Every entry in this file is a machine-learned estimate of what the listed functional would return, not a calculated or measured result. Some random noise has been added.

For substitutional In on the Si site at the boundary between Si(111) and a film of ScPt3 (remark: an idealized interface), the ML-predicted DFT (r2SCAN) segregation energy per atom (most stable interface position minus a position inside the semiconductor) is about -1.4 eV.
ML-predicted DFT (r2SCAN) interface segregation energy (lowest-energy interface site minus semiconductor bulk site) for a single As atom replacing Si at an interface site in the Ru/Si(111) stack (remark: an idealized interface): -0.65 eV.
With exchange and correlation described by ML-predicted hybrid DFT (HSE06), the binding energy (positive if they attract) (between neutral defects) for vanadium at an interstitial site paired with a Se-on-S substitution in tungstenite (tungsten disulfide) (P6_3/mmc) is 0.5 eV.
For the energy of segregation (dopant at the optimal interface site minus dopant in the semiconductor) of an interface between V3Si and Ge(100) containing interstitial Al (remark: an idealized interface), ML-predicted DFT (r2SCAN) yields -3.18 eV.
Density functional theory with ML-predicted hybrid DFT (HSE06) puts the complex binding energy (energy released on pairing) for neutral pair from neutral constituents for the Sn_{Si}–Co_{i} center in Si at 0.4 eV.
For the binding energy (neutral defects, energy cost of separating the pair) for P on Ge's site next to interstitial vanadium in zinc-blende SiGe (F-43m, an ordered alloy), the ML-predicted hybrid DFT (HSE06) value is 1.0 eV.
The ML-predicted DFT (r2SCAN) result for the segregation energy (negative when the best interface site is more stable than a site inside the semiconductor) of one Ag atom in an interstitial position where Al0.5Ca0.5O0.91N0.23 meets Si3Ge(001) (remark: an idealized interface; a learned potential made the glass) is about -1.4 eV.
In this work, the pairing energy for neutral pair from neutral constituents (positive if bound) for a F–Sr defect pair (F(O)–Sr(Ge)) in α-quartz GeO2 at the ML-predicted hybrid DFT (HSE06) level is 5.2 eV.
In the ML-predicted r²SCAN+rVV10 description of In(101) on rock salt-type HfN(001) with 7.1 atoms of S per square nanometre between them (remark: this method has passed no lab check, and failed one on pairs that react), the relaxed work of separation is 1.1 J/m².
